Surrogate-model predictions

* NiB(110)/HgCdO2(11-1) interface: surrogate r²SCAN+rVV10 (remark: this method failed a lab check: work of separation) work of separation per unit area 1.56 J m-2
* HoTe(100)/TbHg(100) interface: surrogate r²SCAN+rVV10 work of separation per unit area 1.66 J m-2
* NbSb2(20-1)/Sb(0001) interface: surrogate r²SCAN+rVV10 work of separation per unit area 0.58 J m-2
* LaMg(100)/AgIn5Se8(001) interface: surrogate r²SCAN+rVV10 (remark: this method failed a lab check: work of separation) work of separation per unit area 2.97 J m-2
* NbIr(110)/TaN(10-11) [P-6m2] interface: surrogate r²SCAN+rVV10 work of separation per unit area 5.34 J m-2
* Ni(110)/tetragonal MoO2(101) interface: surrogate r²SCAN+rVV10 work of separation per unit area 2.25 J m-2
* NbB2(10-11)/Nb2C(100) interface: surrogate r²SCAN+rVV10 work of separation per unit area 3.13 J m-2
* P4/mmm TiAl(101) on R-3m Ba3P2O8(0001): surrogate r²SCAN+rVV10 (remark: this method failed a lab check: work of separation) work of separation per unit area 0.72 J m-2
* YB2(10-11)/Mo3Te4(10-11) interface: surrogate r²SCAN+rVV10 work of separation per unit area 1.77 J m-2
* Ge2As2Te5(0001)/cubic ZrO2(111) interface: surrogate r²SCAN+rVV10 work of separation per unit area 0.3 J m-2
* IrSi(011)/Y3Ge5(010) interface: surrogate r²SCAN+rVV10 work of separation per unit area 2.22 J m-2
* MoSi2(101)/AuI(001) interface: surrogate r²SCAN+rVV10 (remark: this method failed a lab check: work of separation) work of separation per unit area 0.67 J m-2